ML estimates for known or invented materials

Sr3(BH4)3(BO3) (Pmm2), Sr interstitial migration, ion charge: 2, path: the easiest
functional: ML-HSE06 on a learned potential's paths
migration barrier Em: 1.86 eV

ZnW6O12 (R-3), vacancy-mediated Zn self-diffusion, ion charge: 3, path: the easiest
functional: ML-r2SCAN on a learned potential's paths
migration barrier Em: 1.44 eV

Al7In8GaP16 (R-3), Al interstitial migration, ion charge: 3, path: the easiest
functional: ML-r2SCAN on a learned potential's paths
migration barrier Em: 1.47 eV

Ta3B2 (Cmmm), Ta interstitial migration, path: the easiest
functional: ML-r2SCAN on a learned potential's paths
migration barrier Em: 0.67 eV

Ti4Al4Zn2Ir3Ru3 (Pmmm), vacancy-mediated Zn self-diffusion, path: the easiest
functional: ML-r2SCAN on a learned potential's paths
migration barrier Em: 1.24 eV

CaHf6TiNb2N10 (Cm), vacancy-mediated N self-diffusion, path: the easiest
functional: ML-r2SCAN on a learned potential's paths
migration barrier Em: 2.76 eV

LaRh2Au2B (P4/mmm), Rh interstitial migration, path: the easiest
functional: ML-r2SCAN on a learned potential's paths
migration barrier Em: 0.76 eV

cadmium hafnate (CdHfO3) (R3c), Cd interstitial migration, ion charge: 2, path: the easiest
functional: ML-r2SCAN on a learned potential's paths
migration barrier Em: 0.72 eV